* crystalline Au<sub>3</sub>NbN<sub>4</sub> on top of ZrO<sub>2</sub>: ML-r²SCAN (remark: a learned potential made the glass) unrelaxed work of separation 1.8 J m⁻²
* RuW on top of HfSiO<sub>4</sub>: ML-r²SCAN (remark: a learned potential made the glass) unrelaxed work of separation 1.4 J m⁻²
* crystalline Bi<sub>3</sub>MoN<sub>4</sub> on top of Al<sub>2</sub>O<sub>3</sub>: ML-r²SCAN (remark: a learned potential made the glass) unrelaxed work of separation 0.8 J m⁻²
* largely disordered PdY on amorphous HfO2 with 2 O/nm² between them: ML-r²SCAN (remark: a learned potential made the glass) unrelaxed work of separation 3.9 J m⁻²